Compound, Symmetry, Theory, Estimated bandgap [eV]
AuNb4GeC2, P-6m2, ML-hybrid DFT (HSE06), 0.00